{"compound": "BiGe2", "space_group": "Cmce", "system": "(111) surface, from the bulk band edges", "method": "ML-HSE06", "electron affinity (EA) [eV]": 3.96}
{"compound": "CaHfO3", "space_group": "Pm-3m", "system": "(210) surface, from the bulk band edges", "method": "ML-r²SCAN", "electron affinity (EA) [eV]": 1.07}
{"compound": "ordered Ga₀.₃₇₅Al₀.₆₂₅N", "space_group": "No. 217", "system": "(110)-oriented surface, from the bulk band edges", "method": "ML-r²SCAN", "electron affinity (EA) [eV]": 2.66}
{"compound": "Cd2SnGeP4", "space_group": "I-4", "system": "(110) surface, from the bulk band edges", "method": "ML-r²SCAN", "electron affinity (EA) [eV]": 4.32}
{"compound": "K2Ho2O8", "space_group": "P-1", "system": "(001) surface, from the bulk band edges", "method": "ML-r²SCAN", "remark": "4f levels left out", "electron affinity (EA) [eV]": 0.08}
{"compound": "strontium tin oxide (SrSn₃O₄)", "space_group": "No. 190", "system": "(0001)-oriented surface, from the bulk band edges", "method": "ML-r²SCAN", "electron affinity (EA) [eV]": 2.96}
{"compound": "X1-La₂SiO₅", "system": "(100)-oriented surface, from the bulk band edges", "method": "ML-r²SCAN", "electron affinity (EA) [eV]": 0.39}
{"compound": "DyMoO₄Cl", "space_group": "No. 12", "system": "(110)-oriented surface, from the bulk band edges", "method": "ML-HSE06", "remark": "4f levels left out", "electron affinity (EA) [eV]": 5.45}
{"compound": "Ra₃SiO₅", "space_group": "No. 140", "system": "(100)-oriented surface, from the bulk band edges", "method": "ML-HSE06", "electron affinity (EA) [eV]": -1.42}
{"compound": "Cs₂ZnSiS₄", "space_group": "No. 31", "system": "(120)-oriented surface, from the bulk band edges", "method": "ML-HSE06", "electron affinity (EA) [eV]": 1.05}
{"compound": "Mn₂GeO₅", "space_group": "No. 2", "system": "(010)-oriented surface, from the bulk band edges", "method": "ML-r2SCAN+U", "electron affinity (EA) [eV]": 5.16}
{"compound": "Ca2ZnMoO6", "space_group": "P21/c", "system": "(010) surface, from the bulk band edges", "method": "ML-r²SCAN", "electron affinity (EA) [eV]": 4.38}
{"compound": "Mg₂SiO₄", "space_group": "No. 14", "system": "(010)-oriented surface, from the bulk band edges", "method": "ML-HSE06", "electron affinity (EA) [eV]": 0.97}
{"compound": "alpha-spodumene (LiAlSi₂O₆)", "system": "(110)-oriented surface, from the bulk band edges", "method": "ML-r²SCAN", "electron affinity (EA) [eV]": 1.98}
{"compound": "KLaSnS4", "space_group": "P21", "system": "(001) surface, from the bulk band edges", "method": "ML-HSE06", "electron affinity (EA) [eV]": 1.65}
{"compound": "Sr3VO4(AsO4)", "space_group": "R3", "system": "(0001) surface, from the bulk band edges", "method": "ML-HSE06", "electron affinity (EA) [eV]": 0.60}
{"compound": "IrSbS₄", "space_group": "No. 12", "system": "(201̄)-oriented surface, from the bulk band edges", "method": "ML-HSE06", "electron affinity (EA) [eV]": 4.63}
{"compound": "tin manganese oxide (SnMnO₃)", "space_group": "No. 194", "system": "(101̄2)-oriented surface, from the bulk band edges", "method": "ML-r2SCAN+U", "electron affinity (EA) [eV]": 4.41}
{"compound": "nickel zirconium tungsten nitride (NiZrWN₄)", "space_group": "No. 74", "system": "(011)-oriented surface, from the bulk band edges", "method": "ML-r²SCAN", "electron affinity (EA) [eV]": 3.43}
{"compound": "LiCa₂Cu₄FeO₈", "space_group": "No. 115", "system": "(210)-oriented surface, from the bulk band edges", "method": "ML-r2SCAN+U", "electron affinity (EA) [eV]": 3.82}
{"compound": "strontium rhenium hydride (SrReH₉)", "space_group": "No. 194", "system": "(0001)-oriented surface, from the bulk band edges", "method": "ML-r²SCAN", "electron affinity (EA) [eV]": 2.06}
{"compound": "K₂ReON₅", "space_group": "No. 62", "system": "(001)-oriented surface, from the bulk band edges", "method": "ML-r2SCAN+rVV10", "electron affinity (EA) [eV]": 2.40}
{"compound": "MnZrO3", "space_group": "R-3", "system": "(10-17) surface, from the bulk band edges", "method": "ML-HSE06", "electron affinity (EA) [eV]": 1.74}
{"compound": "tin copper oxide (SnCuO₂)", "space_group": "No. 12", "system": "(201)-oriented surface, from the bulk band edges", "method": "ML-HSE06", "electron affinity (EA) [eV]": 3.55}
{"compound": "zinc beryllium selenide (Zn₂BeSe₃)", "space_group": "No. 44", "system": "(100)-oriented surface, from the bulk band edges", "method": "ML-r2SCAN+rVV10", "electron affinity (EA) [eV]": 3.31}
{"compound": "Fe2ZrO5", "space_group": "C2/c", "system": "(20-1) surface, from the bulk band edges", "method": "ML-HSE06", "electron affinity (EA) [eV]": 3.91}
{"compound": "cadmium sulfide (CdS)", "space_group": "No. 136", "system": "(212)-oriented surface, from the bulk band edges", "method": "ML-HSE06", "electron affinity (EA) [eV]": 4.48}
{"compound": "Na₂Mo₃S₉(SnS₃)", "space_group": "No. 173", "system": "(101̄0)-oriented surface, from the bulk band edges", "method": "ML-r²SCAN", "electron affinity (EA) [eV]": 4.28}
{"compound": "chromium fluoride (CrF₄)", "space_group": "No. 14", "system": "(100)-oriented surface, from the bulk band edges", "method": "ML-r2SCAN+U+rVV10", "electron affinity (EA) [eV]": 7.89}
{"compound": "orthorhombic perovskite PrInO₃", "system": "(010)-oriented surface, from the bulk band edges", "method": "ML-r²SCAN", "remark": "4f levels left out", "electron affinity (EA) [eV]": 2.62}
{"compound": "Ba₂La₄ZnNiO₁₀", "space_group": "No. 216", "system": "(110)-oriented surface, from the bulk band edges", "method": "ML-HSE06", "electron affinity (EA) [eV]": 0.28}
{"compound": "calcium zinc telluride (CaZn₂Te₃)", "space_group": "No. 3", "system": "(101̄)-oriented surface, from the bulk band edges", "method": "ML-r2SCAN+rVV10", "electron affinity (EA) [eV]": 3.24}